Estimates, from a fitted model

# ML-estimated work function [eV]; ML-estimated Debye characteristic temperature [K]
CsFe1.5Ca0.5S3: 4.4 220
ZnHgO2: 5.4 210
Ce2CoNi10Sn2: 4.0 330
Zr0.9Ti0.1C0.967: 4.0 710
CsGd0.95Lu0.05Te4: 3.2 160
Cr7S8: 5.0 310
K3In3Si7Se20: 4.8 190
CsCa0.98Tm0.02Br0.64I2.36: 3.9 120
Bi1.97Ce0.03Se3: 5.5 180
GeSb2Se4: 5.3 200
AlSi2: 4.7 510
BaLi2S2: 3.7 350
ZrS1.42Se0.58: 5.3 250
TlSiTe: 4.5 150
Ni0.62Ca0.38B6 (Pm-3m, cubic): 4.3 1000
Ba0.97La0.03: 2.5 110
VGa2: 4.5 410
Pr0.98Dy0.02B5.87: 3.1 680
CsYb3Zn6As2Pd2: 2.8 210
Si0.95Ge0.05C: 5.2 1100
Dy4Sn3Pt9: 4.0 230
K0.25Na0.75: 2.5 140
CsFe2Bi2: 2.1 150
ReBr2: 4.8 140
CoPbSe2: 4.8 180
CoLa: 2.8 180
Mg15Hg9Pd: 3.8 210
MoAl2: 4.5 530
Co2S: 4.8 420
Ir5Si (P-3m1): 5.3 320
Gd0.2Tb0.8: 3.1 170